ML estimates for materials that may not exist (not simulated directly):

[ML-r²SCAN] KMoO2(AsO4) (space group #62): effective mass of holes = 7.2 m_0
[ML-r²SCAN] amorphous W32La31Hf28Sr9 oxide (remark: a learned potential made the glass): static dielectric constant = 16.5
[ML-r2SCAN+rVV10] Li2CaF4 (101) surface (space group #97): IP = 8.07 eV
[ML-r²SCAN] Mo3As (space group #139): estimated band gap E_g = 0.00 eV
[ML-r²SCAN] Sr2CaGa9 (space group #123): ω_p = 5.71 eV
[an ML model of a learned potential] amorphous Al89Sc11 oxynitride with 40% N: mass density = 3.11 g/cm^3
[ML-r²SCAN] Ca impurity in Ni at T = 900 K: grain-boundary segregation free energy ΔG_seg = -1.58 eV
[ML-r²SCAN] MgNd2Si2 (310) surface (space group #127): WF = 3.43 eV
[ML-r2SCAN+D3] amorphous As10Sb4Se79Te7 (remark: a learned potential made the glass): estimated gap without tail states = 1.37 eV
[ML-r2SCAN and r2SCAN+rVV10] Zn3CdSe4 (space group #38): high-frequency dielectric constant ε_∞ = 6.42
[ML-r2SCAN with HSE06's shift] amorphous 44.6B2O3-36.9WO3-9.2Y2O3-9.2TiO2 (mol%) (remark: a learned potential made the glass; this method failed a lab check): estimated band gap energy by the Tauc method = 4.44 eV
[ML-r²SCAN] Sm3Mn2Co6ReH24 (space group P-3): effective mass of holes = 8.1 m_0
[ML-r²SCAN] RbTaOCl4 (space group #5): rigidity modulus = 9.6 GPa
[ML-r²SCAN] La5Sc2Tl2NiAg (space group #225): ρ(300 K) = 158 uOhm cm
[ML-r2SCAN+rVV10] In4Ge2As2Se5 (space group I-42d), neutral In vacancy, In-rich: energy of formation = 2.00 eV
[ML-r²SCAN] Ba5Bi2Ni (space group #140): ω_p = 0.95 eV
[ML-r²SCAN] Re (space group #194), dilute Y dopant: dissolution energy from the elemental solute = 2.71 eV
[ML-r²SCAN] Hf15Ge14BiAs2 (space group #176): estimated band gap E_g = 0.00 eV
[ML-DD-RSH-CAM] Ag2CdSnTe4 (space group #121), Ag vacancy defect (remark: further charges may be stable): acceptor ionization energy (0/-) = 0.02 eV
[ML-r²SCAN] La2K6Sn (space group #12): bulk modulus = 8.5 GPa
[ML-r2SCAN+rVV10 with HSE06 band edges] Ga2SbAs (space group #122), antisite Sb on the As sublattice, under the most favorable growth conditions for the defect (remark: further charges may be stable): ΔH_f (E_F = E_VBM + E_g/2) = 0.07 eV
[ML-r2SCAN with HSE06 band edges] Na5AlO4 (space group #61), Na vacancy defect, under the most favorable growth conditions for the defect (remark: further charges may be stable): ΔH_f (E_F = E_VBM + E_g/2) = 0.58 eV
[ML-r2SCAN+rVV10 with HSE06 band edges] tetragonal silver tetrafluoroaurate (110)/orthorhombic antimony trisulfide (100) heterojunction: valence band offset of AgAuF4 with respect to Sb2S3 = -1.19 eV
[ML-r2SCAN with hybrid band edges] a-La0.8Tm0.2O1.5 gate dielectric on indium phosphide (remark: a learned potential made the glass; this method failed a lab check; 4f levels left out): electron barrier height = 2.49 eV